Surrogate-model predictions

ML-r2SCAN+rVV10 run on ZrB₂(0001) (P6/mmm)/CaCd₂Sb₂(0001) (P3̄m1) stack (remark: this method failed a lab check: work of separation) finished: interfacial work of separation = 2.3 J m-2
ML-r2SCAN+rVV10 run on Zr(0001) on TiO2-ended SrTiO3(001) (cubic perovskite structure) (remark: this method failed a lab check: a work of adhesion's change between two substrates) finished: interfacial work of separation = 2.8 J m-2
ML-r2SCAN+rVV10 run on I4/mmm MoSi2(101) on P4/mbm YB4(110) finished: interfacial work of separation = 3.1 J m-2
ML-r2SCAN+rVV10 run on Mo₂N(101) (I4₁/amd)/Co₂AlSi₂(0001) (P3̄m1) stack finished: interfacial work of separation = 4.3 J m-2
ML-r2SCAN+rVV10 run on ZrO₂(110) (Fm3̄m)/Pb₃O₄(100) (Pbam) stack finished: interfacial work of separation = 1 J m-2
ML-r2SCAN+rVV10 run on Zr(101̄1) (P6₃/mmc)/ZrTe₃(001) (P2₁/m) stack finished: interfacial work of separation = 2.2 J m-2
ML-r2SCAN+rVV10 run on Cu(111) (Fm3̄m)/KSmS₂(101̄1) (R3̄m) stack (remark: this method failed a lab check: work of separation) finished: interfacial work of separation = 0.8 J m-2
ML-r2SCAN+rVV10 run on FeRh(100) (Pm3̄m)/V₃B₄(001) (Immm) stack finished: interfacial work of separation = 6.9 J m-2